* Y8Ga15IrPd9 (Fmm2), (111) surface: an ML model of the study of adsorption in HSE06+D4 (starting from r²SCAN's structures) H* adsorption energy ΔE_ads (hybrid DFT, HSE06+D4) -0.65 eV
* Sc8AlGaN10(310) (I4/m): an ML model of the study of adsorption in HSE06+D4 (starting from r²SCAN+rVV10's structures) O* adsorption energy ΔE_ads (hybrid DFT, HSE06+D4) 0.41 eV
* Nb3Rh2Ir3(001) (Pmmm): ML-RPBE energy of adsorption of OOH (GGA-RPBE) 2.48 eV
* LaCuZn2(151) (Cmcm): an ML model of the study of adsorption in HSE06 (starting from r²SCAN's structures) HSE06 adsorption energy of HCOO -3.16 eV